Estimated by a model fitted to DFT

ML-estimated r²SCAN+rVV10 predicts that a ZrIr3(110)/InGaO3(11-20) junction (remark: this method failed a lab check: work of separation) has a work of separation per unit area of 2.58 J m-2.

ML-estimated r²SCAN+rVV10 gives a tetragonal MoO2(100)/HfSi(001) junction a work of separation per unit area of 1.76 J m-2.

ML-estimated r²SCAN+rVV10 predicts that a Pt(100)/GaGeTe(0001) junction (remark: this method failed a lab check: work of separation) has a work of separation per unit area of 1.44 J m-2.

ML-estimated r²SCAN+rVV10 gives a fcc Co(111)/AgAlTe2(101) junction (remark: this method failed a lab check: work of separation) a work of separation per unit area of 1.65 J m-2.